ML-r2SCAN with HSE06 band edges gives interstitial S in Mg2SeS (space group P-4m2) (remark: further charges may be stable) a (+/0) thermodynamic transition level above the valence band edge of 0.6 eV. ML-HSE06 + SOC gives the Al0.1875Ga0.8125Sb/InP interface on a (001) InP substrate (remark: this method failed a lab check) a CBO (InP relative to Al0.1875Ga0.8125Sb) of -0.6 eV. ML-r2SCAN with HSE06's shift predicts that amorphous Hf55Cu32Al13 oxide (remark: a learned potential made the glass; this method failed a lab check) has an estimated Tauc bandgap Eg of 4.2 eV. ML-r2SCAN+rVV10 gives B15Cu16Se32Tl (space group No. 10) an incompressibility of 61 GPa. ML-r2SCAN, quasi-harmonic to first order predicts that La2RuPdC (space group P4mm) has a mean linear thermal expansion coefficient at room temperature from r2SCAN of 8 10⁻⁶/K. ML-r2SCAN with HSE06 band edges gives VB on Ga2AsSb(001) (remark: this method failed a lab check) an electron barrier height of 0.1 eV. ML-r2SCAN+rVV10 with HSE06 band edges gives a TiSi2(010) (Fddd)/tetragonal GeO2(110) Schottky contact, fit 2 (remark: this method failed a lab check) an electron barrier height of 0.3 eV. ML-r2SCAN meta-GGA predicts that the (1 1 6) surface plane of Ir3Nb4Ni (space group No. 139) has a workfunction of 4.3 eV. ML-r2SCAN meta-GGA predicts that Ca2Be10Al2GaP11 (space group Pmmm) has a κL (avg., isotopically pure, 300 K, r2SCAN-BTE) of 7 W/m·K. an ML model of a learned potential gives amorphous Sc0.56Si0.34Ta0.06Sr0.04O1.71 a density ρ of 3.6 g/cc. ML-r2SCAN+rVV10 gives InNi2Te6 (space group No. 162) an incompressibility of 53 GPa. ML-r2SCAN with HSE06 band edges gives the point defect O_{As} in platinum diarsenide (space group No. 205) (remark: further charges may be stable) a (0/-) thermodynamic transition level above the valence band edge of 0.5 eV. ML-r2SCAN meta-GGA gives HfPd2Sb4 (space group No. 83) an average linear thermal expansion coefficient at room temperature of 11 10⁻⁶/K. ML-r2SCAN+rVV10 predicts that AsBaPb (space group No. 10) has a shear modulus of 18 GPa. ML-r2SCAN meta-GGA predicts that amorphous Cu0.69Ni0.19Ta0.06Zr0.06 (remark: a learned potential made the glass) has a density ρ of 9.5 g/cc. ML-r2SCAN+rVV10 gives the (0001) surface plane of CaIn2Se4 (space group No. 166) a surface energy σ of 0.1 J/m². ML-r2SCAN meta-GGA gives Ag2NaS4Sb (space group No. 121) an estimated band gap of 0.9 eV. ML-r2SCAN meta-GGA predicts that Ag2MgNb (space group No. 123) has an estimated band gap of 0.0 eV. ML-r2SCAN+rVV10 gives Ga2O7Rb2Sb2 (space group No. 14) a heat of formation of -1.9 eV/atom. ML-r2SCAN+U predicts that Al15CoCu8O32 (space group No. 12) has a shear modulus of 98 GPa. ML-r2SCAN meta-GGA predicts that BaCa8Hf16Li6S12Sc4Se (space group No. 123) has an incompressibility of 68 GPa. ML-r2SCAN meta-GGA predicts that GePt2Ti (space group No. 59) has a heat of formation of -0.7 eV/atom. ML-r2SCAN meta-GGA predicts that the crystalline NbZrN2/Al2O3 interface, interfacial oxygen 7 nm⁻² (remark: a learned potential made the glass; this method failed a lab check) has an effective gate work function φm,eff of 5.2 eV. ML-r2SCAN meta-GGA gives the (3 1 1) surface plane of Al2LiNi (space group No. 225) a workfunction of 3.6 eV.